Predictions of a model fitted to DFT for known or invented materials (not calculations).

## Na3Pu2ZrS6 [C2/m]
ML-r2SCAN results
ħω_p: 0.81 eV